Estimates, from a fitted model

For each compound: ML-estimated melting point [K]; ML-estimated Debye temperature θ_D [K]; ML-estimated bulk modulus [GPa]; ML-estimated thermal conductivity [W/(m K)]
Ta0.99Re0.01 (space group Im-3m, #229) is 3242 254 198 55
SnAg(FeS3)2 is 1085 262 51 1.53
Er26Ru8Cu9 is 1166 209 78 10.3
Cs6PrAg3I9Cl3 is 767 107 13.3 0.232
Cs3CeHCl7 is 812 149 16.0 0.55
K3LaCl6 is 939 195 17.4 1.04
CdAs4 is 878 215 49.1 1.52
BaRe2 is 1821 172 108 9.6
Ir5MoC6 (space group C2/m) is 1826 378 303 18.8
Ca3ZnS7In2 is 1381 276 53 1.25
Sc57Cu13 is 1290 329 63 8.6
Dy26Ga9Ni8 is 1172 211 59 2.51
Cs3TbI6 (space group Fm-3m) is 1005 97.1 10.4 0.455
Tb26Ir8Si9 is 1638 222 82 1.33
Co3Ba2Se2 is 1403 226 53 1.34
SeF4 is 250 184 10.8 1.28